Estimated by a model fitted to DFT

ML-HSE06 gives B on Zn's site next to Li on Zn's site in wurtzite ZnO (P63mc) an E_bind (positive means attraction) for (B_Zn-Li_Zn)^{0} formed from B_Zn^{+1} + Li_Zn^{-1} of 0.63 eV.
ML-HSE06 predicts that F on As's site next to interstitial Fe in zinc-blende GaAs (F-43m) has an E_bind (positive means attraction) for neutral defects of 0.82 eV.
ML-predicted HSE06 gives S on O's site next to interstitial Cr in rutile SnO2 (P42/mnm) an E_bind (positive means attraction) for (S_O-Cr_i)^{0} formed from S_O^{0} + Cr_i^{0} of 0.32 eV.
estimated HSE06 gives the complex formed by a P interstitial and a Zr atom occupying a Ga lattice site in 3C-GaP an E_bind (positive means attraction) for EF at the VBM of -0.08 eV.
estimated HSE06 gives a Ge-vacancy complex in diamond (C) an E_bind (positive means attraction) for neutral defects of 6.32 eV.
ML-HSE06 predicts that the complex formed by a P atom occupying an O lattice site and an Al atom occupying a La lattice site in A-La2O3 (remark: shallow levels aren't counted) has a (+7/+5) level relative to the valence band maximum of 1.42 eV.
estimated r2SCAN predicts that N-vacancy-assisted migration of N-site Ru in rock salt ZrN has a migration barrier of 3.86 eV.
ML-estimated HSE06 gives Li on Mg's site next to interstitial Mn in MgO (Fm-3m) an E_bind (positive means attraction) for neutral defects of 5.16 eV.
ML-HSE06 predicts that Si-vacancy-assisted migration of Si-site Lu in 4H-SiC (charge state -2) has a migration barrier of 3.72 eV.
estimated HSE06 predicts that the complex formed by a Be atom occupying a Ge lattice site and a Ba atom occupying a Ge lattice site in rutile GeO2 (P4_2/mnm) (remark: shallow levels aren't counted) has a (-2/-3) level relative to the valence band maximum of 2.49 eV.
estimated HSE06 gives N migration by the interstitial mechanism in ZrO2 (P42/nmc) (tetragonal, charge -1) a migration barrier of 1.25 eV.
estimated HSE06 predicts that P on Hf's site next to Ti on Hf's site in monoclinic HfO2 (P21/c) has an E_bind (positive means attraction) for (P_Hf-Ti_Hf)^{0} formed from P_Hf^{+1} + Ti_Hf^{-1} of 0.52 eV.
estimated HSE06 gives the complex formed by a S atom occupying a Se lattice site and a C atom occupying a Zn lattice site in sphalerite ZnSe an E_bind (positive means attraction) for (C_Zn-S_Se)^{+2} formed from C_Zn^{+2} + S_Se^{0} of 0.29 eV.
ML-estimated HSE06 predicts that the complex formed by antisite P on the In sublattice and a Ga atom occupying a P lattice site in zinc blende InP (F-43m) has an E_bind (positive means attraction) for EF at the VBM of 0.54 eV.
ML-estimated r2SCAN predicts that interstitial vanadium diffusion in bulk 2H-MoS2 (charge state +3) has a migration barrier of 1.27 eV.
ML-r2SCAN gives Ge migration by the interstitial mechanism in HfSiO4 (I41/amd) (zircon-type, charge -2) a migration barrier of 0.81 eV.
ML-HSE06 gives interstitial Mn next to interstitial vanadium (V, which isn't a vacancy) in diamond cubic Si (Fd-3m) an E_bind (positive means attraction) for (Mn_i-vanadium_i)^{+2} formed from Mn_i^{+1} + vanadium_i^{+1} of 0.64 eV.
ML-HSE06 gives the complex formed by the H interstitial and antisite Al on the O sublattice in theta-Al2O3 an E_bind (positive means attraction) for (Al_O-H_i)^{0} formed from Al_O^{-1} + H_i^{+1} of 2.28 eV.
surrogate HSE06 gives the complex formed by the Co interstitial and a Se atom occupying a Ge lattice site in zinc blende Si0.5Ge0.5 (modeled as an ordered alloy) (remark: shallow levels aren't counted) a (+1/0) level relative to the valence band maximum of 0.95 eV.
ML-estimated HSE06 predicts that the complex formed by a Zr atom occupying a Cd lattice site and a Be atom occupying a Cd lattice site in sphalerite-type CdTe has an E_bind (positive means attraction) for (Be_Cd-Zr_Cd)^{+2} formed from Be_Cd^{0} + Zr_Cd^{+2} of 0.06 eV.
surrogate HSE06 predicts that the complex formed by a Ti atom occupying a Si lattice site and a Re atom occupying a Si lattice site in sinoite (Si2N2O) has an E_bind (positive means attraction) for (Re_Si-Ti_Si)^{-2} formed from Re_Si^{-1} + Ti_Si^{-1} of -0.04 eV.
ML-predicted HSE06 gives the complex formed by the C interstitial and a Mn atom occupying an Al lattice site in w-AlN (remark: shallow levels aren't counted) a (-1/-2) level relative to the valence band maximum of 4.12 eV.
ML-estimated HSE06 predicts that the complex formed by a Ti atom occupying a Si lattice site and a S atom occupying a N lattice site in β-Si3N4 (P6_3/m) (remark: shallow levels aren't counted) has a (-2/-3) level relative to the valence band maximum of 5.73 eV.
estimated HSE06 gives As on In's site next to interstitial Cr in bixbyite In2O3 (Ia-3) an E_bind (positive means attraction) for Fermi level at the host's own trapped hole's level of -1.38 eV.
ML-predicted r2SCAN predicts that Ta migration by the vacancy mechanism in Ge (Fd-3m) (diamond-cubic, on Ge's site, paired with a vacancy of Ge, charge -1) has a migration barrier of 1.71 eV.
ML-HSE06 gives the complex formed by a missing N atom and an In atom occupying a Ga lattice site in hexagonal GaN an E_bind (positive means attraction) for (In_Ga-V_N)^{+1} formed from In_Ga^{0} + V_N^{+1} of 0.57 eV.
ML-estimated HSE06 predicts that the complex formed by a Mg atom occupying a Cu lattice site and a C atom occupying an O lattice site in cuprite (Cu2O) (remark: shallow levels aren't counted) has a (+1/0) level relative to the valence band maximum of 0.18 eV.
ML-r2SCAN gives Sn_i diffusion in rhombohedral LiTaO3 (charge state 0) a migration barrier of 0.96 eV.
ML-estimated HSE06 predicts that the complex formed by the Li interstitial and the H interstitial in rutile (TiO2) (remark: shallow levels aren't counted) has a (+2/+1) level relative to the valence band maximum of 3.23 eV.
ML-HSE06 gives P on O's site next to Y on Si's site in alpha-quartz SiO2 (P3221) an E_bind (positive means attraction) for (P_O-Y_Si)^{-1} formed from P_O^{0} + Y_Si^{-1} of 0.8 eV.
ML-estimated HSE06 predicts that Cu_i diffusion in tetragonal SrTiO3 (charge state +3) has a migration barrier of 1.77 eV.
surrogate r2SCAN gives Cd_i diffusion in bixbyite Sc2O3 (charge state +2) a migration barrier of 1.29 eV.